Estimated by a model fitted to DFT

Ga in place of one O atom paired with a Ge_Si substitution in zircon-type ZrSiO4 was studied in ML-HSE06, where its fixed-charge binding energy for Ga_O(+3) + Ge_Si(0) → Ga_O–Ge_Si(+3) equals 0.97 eV.
Within ML-HSE06, the Cd_Cu-Hf_Cu pair in cuprite (Cu2O) is found to have a complex binding energy with E_F at mid-gap of -0.16 eV.
Within surrogate HSE06, Y at a site normally held by Hf with Cd substituting for Si as its nearest neighbour in HfSiO4 [I41/amd] (remark: shallow levels aren't counted) is found to have a ε(-1/-2) − E_V of 1.68 eV.
As substituting for N next to Fe substituting for Al in wurtzite AlN was studied in estimated HSE06, where its complex binding energy for total charge +2 equals 1.22 eV.
Within surrogate HSE06, a complex of sulfur replacing an oxygen atom and a carbon interstitial in monoclinic HfO2 is found to have a binding energy of the complex formed via S_O(0) + C_i(-2) → S_O–C_i(-2) of 0.68 eV.
A complex of Y in place of one In atom and an In vacancy in c-In2O3 was studied in ML-HSE06, where its pair binding energy (Y_In(0) + v_In(0) → Y_In–v_In(0)) equals 0.33 eV.
The first-neighbour pair formed by one B atom in place of a host C atom and Ag at a site normally held by C in cubic diamond (C) was studied in estimated HSE06 (remark: shallow levels aren't counted), where its transition level above valence band (0/-1) equals 2.26 eV.
Within estimated r2SCAN, interstitial Mn [+1] in zinc-blende ZnSe is found to have a migration energy of 0.46 eV.
F on the N sublattice adjacent to C occupying one N site in wurtzite GaN was studied in estimated HSE06, where its binding energy in the neutral charge state equals 2.5 eV.
Within surrogate HSE06, carbon in place of one tin atom paired with yttrium replacing a tin atom in alpha-SnO is found to have a pair binding energy at total charge +1 of 0.55 eV.
The La_Al-P_Al pair in alpha-Al2O3 was studied in ML-HSE06, where its fixed-charge binding energy (q = -4) equals 1.14 eV.
Substitutional Sb on the Si sublattice next to a C interstitial in 4H-SiC was studied in ML-HSE06, where its complex binding energy, Sb_Si(+1) + C_i(+1) → Sb_Si–C_i(+2) equals -0.75 eV.
A complex of In at a Ti site and substitutional La on the Ti sublattice in rutile TiO2 was studied in ML-estimated HSE06 (remark: shallow levels aren't counted), where its 0/-2 ionization level above the VBM equals 0.63 eV.
Within estimated r2SCAN, the 0 state of diffusing Zn interstitials in AlAs [F-43m] (zinc-blende) is found to have a migration barrier of 0.85 eV.
The Cl_i-Cr_i pair in h-BN was studied in ML-HSE06 (remark: shallow levels aren't counted), where its transition level above valence band (+2/+1) equals 1.26 eV.
Within ML-predicted HSE06, a vacant strontium site next to interstitial manganese in tetragonal SrTiO3 (remark: shallow levels aren't counted) is found to have a ε(0/-1) above the valence band maximum of 2.6 eV.
Within estimated r2SCAN, tellurium migration by the vacancy mechanism in ZrO2 [P21/c] (monoclinic, on O's site, paired with a vacancy of O, charge 0) is found to have an activation energy for migration of 2.92 eV.
Substitutional S on the O site and Cu on the Sc sublattice on neighbouring sites in cubic Sc2O3 [Ia-3] was studied in surrogate HSE06, where its charge-neutral pair binding energy equals 2.54 eV.
Within ML-estimated r2SCAN, B in interstitial configuration in ZrN [Fm-3m] (rock-salt) is found to have a migration energy of 1.7 eV.
Within estimated HSE06, Li on La's site next to Lu on La's site in hexagonal La2O3 [P-3m1] is found to have a binding energy (positive if they attract) (Li_La(+1) + Lu_La(0) → Li_La–Lu_La(+1)) of 0.42 eV.
Within ML-HSE06, the Sc_Ga-Sn_Ga pair in beta-Ga2O3 [C2/m] is found to have a complex binding energy with E_F at the host's own trapped hole's level of 0 eV.
Within surrogate r2SCAN, P interstitial [-1] in Y2O3 (bixbyite) is found to have a migration enthalpy of 1.39 eV.
Sb on W's site next to Zn on W's site in bulk 2H-WS2 was studied in estimated HSE06, where its binding energy of the neutral pair equals 0.35 eV.
Within estimated HSE06, an extra Mn atom between lattice sites and the S-on-Si substitution on neighbouring sites in diamond cubic Si [Fd-3m] is found to have a binding energy (positive if they attract) (S_Si(+1) + Mn_i(+1) → S_Si–Mn_i(+2)) of 0.78 eV.